Crystal & Symmetry & System & Functional & Work function [eV] \\
\hline
intermetallic YSc$_{5}$Mg$_{4}$ & P4/mmm, No. 123 & (113)-oriented surface & ML-r²SCAN & 3.5 \\
intermetallic ScW$_{2}$Mo & P4/nmm, No. 129 & (101)-oriented surface & ML-r²SCAN & 3.6 \\
Ta$_{3}$Ti$_{5}$Sn$_{2}$Mo$_{2}$Rh & R3m, No. 160 & (11$\bar{2}$0)-oriented surface & ML-r2SCAN+rVV10 & 4.3 \\
intermetallic Mn$_{3}$PdPt$_{12}$ & P4/mmm, No. 123 & (102)-oriented surface & ML-r²SCAN & 5.0 \\